Nb3Te (111) [Pm-3n] on top of ZrO2 (111) [Fm-3m] by ML-r²SCAN+rVV10 with HSE06 band edges (remark: this method failed a lab check) → n-type barrier height 0.95 eV
P4/mcc NbTe4(110) on F-43m BeTe(110) by ML-r²SCAN+rVV10 with HSE06 band edges (remark: this method failed a lab check) → n-type barrier height 1.41 eV
ZrSi2 (010) [Cmcm] on top of LaGaO3 (110) [Pnma] by ML-r²SCAN+rVV10 with HSE06 band edges (remark: this method failed a lab check) → n-type barrier height 1.73 eV
Sb (0001) [R-3m] on top of NiTiO3 (0001) [R-3] by ML-r²SCAN+rVV10 with HSE06 band edges (remark: this method failed a lab check) → n-type barrier height 2.16 eV
RuAl (110) [Pm-3m] on top of ThSe2 (001) [Pnma] by ML-r²SCAN+rVV10 with HSE06 band edges (remark: this method failed a lab check) → n-type barrier height 0.19 eV
PtSi (100) [Pnma] on top of InGa3N4 (010) [Cm] [wurtzite (11-20)] by ML-r²SCAN+rVV10 with HSE06 band edges (remark: this method failed a lab check) → n-type barrier height 0.34 eV
Fe (100) [Im-3m] on top of BeSe (110) [F-43m] by ML-r²SCAN+rVV10 with HSE06 band edges (remark: this method failed a lab check) → n-type barrier height 1.32 eV
Fm-3m NdSe(100) on Fd-3m La2Sn2O7(100) by ML-r²SCAN+rVV10 with HSE06 band edges (remark: this method failed a lab check; 4f levels left out) → n-type barrier height 0.23 eV